Q: What does ML-GW (G₀W₀@r²SCAN) give for GeMo3Te4 (space group P-1)?
A: The predicted electronic band gap is 0.49 eV.

Q: What does ML-r²SCAN on a learned potential's paths give for migration of the Ba vacancy in BaBiO(GaO3) (space group Pnma, #62) (ion charge: 2, path: the easiest)?
A: The migration energy ΔE_m is 2.28 eV.

Task: estimate the ML-r²SCAN+rVV10 result for Tl6Br5Cl (space group C2/m, #12).
Answer: predicted electronic band gap 2.37 eV

Task: estimate the ML-DFT-r2SCAN result for the (0001) Fe5Si surface (space group P-3m1, #164).
Answer: specific surface energy 2.44 J/m^2

Task: estimate the ML-r²SCAN+rVV10 result for amorphous GeSeS (atomic ratio Ge:Se:S = 33:27:40) (remark: a learned potential made the glass).
Answer: Young's modulus 15.9 GPa

Q: What does ML-DFT-r2SCAN give for the (111) surface of KPt2 (space group Fd-3m)?
A: The r²SCAN adsorption energy of O is -0.03 eV.

Q: What does ML-DFT-r2SCAN give for the (221) Ga3Pt surface (space group Pm-3n, #223)?
A: The specific surface energy is 0.78 J/m^2.

Task: estimate the ML-DFT-r2SCAN result for amorphous SiO2/HfO2 with an oxide layer of 75% Ge and 25% Sn (remark: a learned potential made the glass; this method failed a lab check; the HfO2 is largely crystalline).
Answer: shift in threshold voltage -0.081 V

Task: estimate the ML-RPBE result for the (11-20) MnFeCl4 surface (space group R-3m, #166).
Answer: RPBE adsorption energy of N 2.02 eV

Task: estimate the ML-r²SCAN+rVV10 result for amorphous N76Zr14B10 oxide (remark: a learned potential made the glass).
Answer: formation energy -1.57 eV/atom

Task: estimate the ML-DFT-r2SCAN result for Ca2MgAl4As2Ir3 (space group R-3m, #166).
Answer: bulk elastic modulus 101 GPa

Task: estimate the ML-DFT-HSE06 result for the (001) Ca2CuUO6 surface (space group P21/c, #14) (from the bulk band edges).
Answer: VBM depth below vacuum 5.02 eV